Approximate values from a learned model for real and hypothetical materials (not first-principles results).

P-6m2 WC(10-11) on Pmn21 Ag2MgSiSe4(010) by ML-r²SCAN+rVV10 with HSE06 band edges (remark: this method failed a lab check) => n-type Schottky barrier 0.8 eV
Fm-3m Al(110) on I4/mmm BaO2(001) by ML-r²SCAN+rVV10 with HSE06 band edges (remark: this method failed a lab check) => n-type Schottky barrier 2.0 eV
Fm-3m TiN(100) on Fm-3m RbCl(100), fit 2 by ML-r²SCAN+rVV10 with HSE06 band edges (remark: this method failed a lab check) => n-type Schottky barrier 1.4 eV
tetragonal Hf3Te2(001)/monoclinic TiS3(001) stack by ML-r²SCAN+rVV10 with HSE06 band edges (remark: this method failed a lab check) => n-type Schottky barrier 0.2 eV
3C-Ag(100)/tetragonal Ga2AsP(100) [zincblende (110)] stack by ML-r²SCAN+rVV10 with HSE06 band edges (remark: this method failed a lab check) => n-type Schottky barrier 1.2 eV
Fm-3m Cu(110) on P21/c Bi2O3(010) by ML-r²SCAN+rVV10 with HSE06 band edges (remark: this method failed a lab check) => n-type Schottky barrier 0.9 eV
rhombohedral Y2C(0001)/scheelite-type CaWO4(001) stack, coincidence cell 2 by ML-r²SCAN+rVV10 with HSE06 band edges (remark: this method failed a lab check) => n-type Schottky barrier 0.6 eV
3C-Ag(111)/zircon-type NbBO4(100) stack by ML-r²SCAN+rVV10 with HSE06 band edges (remark: this method failed a lab check) => n-type Schottky barrier 0.5 eV
Fm-3m NbN(100) on F-43m ZnSe(100) by ML-r²SCAN+rVV10 with HSE06 band edges (remark: this method failed a lab check) => n-type Schottky barrier 0.5 eV
tetragonal Mo5Si3(100)/cubic GaP(100) stack by ML-r²SCAN+rVV10 with HSE06 band edges (remark: this method failed a lab check) => n-type Schottky barrier 1.4 eV
cubic VH2(111)/trigonal SrMg2As2(0001) stack by ML-r²SCAN+rVV10 with HSE06 band edges (remark: this method failed a lab check) => n-type Schottky barrier 1.0 eV
CsCl-type VTc(100)/rhombohedral GeSb2Te4(0001) stack by ML-r²SCAN+rVV10 with HSE06 band edges (remark: this method failed a lab check) => n-type Schottky barrier 0.0 eV
full-Heusler Co2MnGe(110)/orthorhombic CsS(011) stack by ML-r²SCAN+rVV10 with HSE06 band edges (remark: this method failed a lab check) => n-type Schottky barrier 2.1 eV
tetragonal Ti5Te4(100)/rhombohedral KSmS2(0001) stack by ML-r²SCAN+rVV10 with HSE06 band edges (remark: this method failed a lab check; 4f levels left out) => n-type Schottky barrier 2.8 eV
tetragonal NbPd3(001)/rhombohedral NaN3(11-20) stack by ML-r²SCAN+rVV10 with HSE06 band edges (remark: this method failed a lab check) => n-type Schottky barrier 1.7 eV
hexagonal HfB2(11-20)/orthorhombic LaInO3(100) stack by ML-r²SCAN+rVV10 with HSE06 band edges (remark: this method failed a lab check) => n-type Schottky barrier 1.0 eV